These calculated values have been blurred a little, so none is exact

When a hydrogen–hydrogen defect pair (H(i)–H(i)) in sapphire (Al2O3) is calculated with approximate HSE06, the E_bind for neutral defects (positive = bound) is 4.77 eV.